Machine-learning estimates for known or invented materials

Ag5SiP3 [P6_3/mcm, #193] by ML-DFT (r2SCAN) => interband ε2 (0.75 eV) 17.5
intermetallic Ga5CoRu4 [P4/mmm, #123] by ML-DFT (r2SCAN) => interband ε2 (0.75 eV) 25.7
Y6Ge2Se3S [C2/m, #12] by ML-DFT (r2SCAN) => interband ε2 (0.75 eV) 3.06
intermetallic La2PtGa3 [Pmm2, #25] by ML-DFT (r2SCAN) => interband ε2 (0.75 eV) 48.1
zirconium oxide (Zr6O) [Cmmm, #65] by ML-DFT (r2SCAN) => interband ε2 (0.75 eV) 44.4
lanthanum protactinium sulfide (LaPa4S6) [Cmcm, #63] by ML-DFT (r2SCAN) => interband ε2 (0.75 eV) 38.3
strontium aluminum oxide (Sr6Al2O) [Fm-3m, #225] by ML-DFT (r2SCAN) => interband ε2 (0.75 eV) 10.3
TbRhCoIn [I-4m2] by ML-DFT (r2SCAN) => interband ε2 (0.75 eV) 36.7
intermetallic ScTaAl [Imma, #74] by ML-DFT (r2SCAN) => interband ε2 (0.75 eV) 46.5
ScTa2GaNi6Pd6 [Amm2, #38] by ML-DFT (r2SCAN) => interband ε2 (0.75 eV) 44.0
Ba4Cu [R-3m] by ML-DFT (r2SCAN) => interband ε2 (0.75 eV) 32.6
intermetallic Pd2CuAg3 [P-3m1, #164] by ML-DFT (r2SCAN) => interband ε2 (0.75 eV) 22.1
intermetallic Rh5Mg4Ga [P4/mmm, #123] by ML-DFT (r2SCAN) => interband ε2 (0.75 eV) 22.4
Ca2Mg15Al3Zn18Ga2 [Immm, #71] by ML-DFT (r2SCAN) => interband ε2 (0.75 eV) 105
scandium lithium germanide (Sc4Li3Ge) [R-3m, #166] by ML-DFT (r2SCAN) => interband ε2 (0.75 eV) 33.3
intermetallic NbIrZn2 [Pmmn, #59] by ML-DFT (r2SCAN) => interband ε2 (0.75 eV) 23.5
nickel iridium oxide (Ni3IrO8) [I4/mmm, #139] by ML-r2SCAN+rVV10 => interband ε2 (0.75 eV) 25.4
MgZn3Cu4Ag12 [R3] by ML-DFT (r2SCAN) => interband ε2 (0.75 eV) 42.4
intermetallic Zn2InGa4 [Immm, #71] by ML-DFT (r2SCAN) => interband ε2 (0.75 eV) 112
intermetallic RhZn4 [Pmmn, #59] by ML-DFT (r2SCAN) => interband ε2 (0.75 eV) 41.4
intermetallic Ca4Pd3Zn [Pmm2, #25] by ML-DFT (r2SCAN) => interband ε2 (0.75 eV) 34.1
yttrium ruthenium germanide (Y4RuGe8) [Pmm2, #25] by ML-DFT (r2SCAN) => interband ε2 (0.75 eV) 46.4
scandium tin selenide (Sc2SnSe) [I-42d, #122] by ML-r2SCAN+rVV10 => interband ε2 (0.75 eV) 23.7
Ca2MnIrO6 [P21/c] by ML-r2SCAN+U => interband ε2 (0.75 eV) 5.06
intermetallic Au2Zn7 [P-3m1, #164] by ML-DFT (r2SCAN) => interband ε2 (0.75 eV) 52
silver gold bismuth antimonide (AgAu2BiSb) [P2_1/m, #11] by ML-r2SCAN+rVV10 => interband ε2 (0.75 eV) 60
Ti5SiSb3 [P63/mcm] by ML-DFT (r2SCAN) => interband ε2 (0.75 eV) 53
intermetallic Au6BiCu2 [Immm, #71] by ML-DFT (r2SCAN) => interband ε2 (0.75 eV) 72
intermetallic La6Ga2Al [Immm, #71] by ML-DFT (r2SCAN) => interband ε2 (0.75 eV) 55
intermetallic HfNbNi6 [P-6m2, #187] by ML-DFT (r2SCAN) => interband ε2 (0.75 eV) 24.3
SrSn2Sb2 [R-3m] by ML-r2SCAN+rVV10 => interband ε2 (0.75 eV) 6.3
CaLa3Rh2 [C2/m] by ML-DFT (r2SCAN) => interband ε2 (0.75 eV) 40.7